{"formula": "lutetium iridium oxide (Lu2IrO6)", "sg": "P4_2/mnm", "case": "at T = 300 K", "xc": "ML-r2SCAN", "frequency below which phonons contribute 90% of κ_L [cm-1]": 128}
{"formula": "B6Ba6Ca3S20", "sg": "I4_1/a", "case": "at T = 300 K", "xc": "ML-r²SCAN+rVV10", "frequency below which phonons contribute 90% of κ_L [cm-1]": 90}
{"formula": "indium lead oxide (InPbO4)", "sg": "P2/c", "case": "at T = 300 K", "xc": "ML-r2SCAN", "frequency below which phonons contribute 90% of κ_L [cm-1]": 148}
{"formula": "H5Sc2Se5Y3", "sg": "P-6m2", "case": "at T = 300 K", "xc": "ML-r²SCAN+rVV10", "frequency below which phonons contribute 90% of κ_L [cm-1]": 157}
{"formula": "manganese cobalt gallium oxide (MnCoGaO4)", "sg": "P4_122", "case": "at T = 300 K", "xc": "ML-r²SCAN+U", "frequency below which phonons contribute 90% of κ_L [cm-1]": 149}
{"formula": "Cr4FeO24P4Sn3", "sg": "P-4m2", "case": "at T = 300 K", "xc": "ML-r²SCAN+U", "frequency below which phonons contribute 90% of κ_L [cm-1]": 193}
{"formula": "Mn3SiS4F2", "sg": "Pnma", "case": "at 300 K", "xc": "ML-r²SCAN+U", "frequency below which phonons contribute 90% of κ_L [cm-1]": 132}
{"formula": "Cu2MgV2O8", "sg": "C2/m", "case": "at 300 K", "xc": "ML-r²SCAN+U", "frequency below which phonons contribute 90% of κ_L [cm-1]": 231}
{"formula": "Ca2MoO12TeZr2", "sg": "Cmc2_1", "case": "at T = 300 K", "xc": "ML-r2SCAN", "frequency below which phonons contribute 90% of κ_L [cm-1]": 244}
{"formula": "S14Te2Th3", "sg": "P1", "case": "at T = 300 K", "xc": "ML-r²SCAN+rVV10", "frequency below which phonons contribute 90% of κ_L [cm-1]": 66.5}
{"formula": "AsCaIZn", "sg": "P4/nmm", "case": "at T = 300 K", "xc": "ML-r2SCAN", "frequency below which phonons contribute 90% of κ_L [cm-1]": 144}
{"formula": "AsLiMnO5", "sg": "P-1", "case": "at T = 300 K", "xc": "ML-r²SCAN+U", "frequency below which phonons contribute 90% of κ_L [cm-1]": 270}
{"formula": "Se3Si2Te", "sg": "Pm", "case": "at T = 300 K", "xc": "ML-r²SCAN+rVV10", "frequency below which phonons contribute 90% of κ_L [cm-1]": 181}
{"formula": "CaMgS2", "sg": "R-3m", "case": "at 300 K", "xc": "ML-r²SCAN+rVV10", "frequency below which phonons contribute 90% of κ_L [cm-1]": 235}
{"formula": "As4O9Sm2", "sg": "P1", "case": "at T = 300 K", "xc": "ML-r2SCAN", "frequency below which phonons contribute 90% of κ_L [cm-1]": 125}
{"formula": "cobalt copper manganese oxide (CoCuMnO4)", "sg": "C2/m", "case": "at T = 300 K", "xc": "ML-r2SCAN", "frequency below which phonons contribute 90% of κ_L [cm-1]": 198}